# Neural-network predictions for possibly hypothetical materials (not calculations)

[ML-r²SCAN+rVV10] P6₃mc AlN(11-20) grown on Fd-3m MgAl₂O₄(111): shortest interatomic distance across the interface = 1.82 angstrom
[ML-r²SCAN+rVV10] C2/m As2Te3(100) on Pa-3 SrN2O6(111): shortest interatomic distance across the interface = 3.18 angstrom
[ML-r²SCAN+rVV10] Fm-3m NbN(100) grown on Fm-3m KH(100), coincidence cell 2: shortest interatomic distance across the interface = 2.06 angstrom
[ML-r²SCAN+rVV10] Fm-3m SrSe(100) on Immm Rb2PtS2(011), fit 2: shortest interatomic distance across the interface = 3.18 angstrom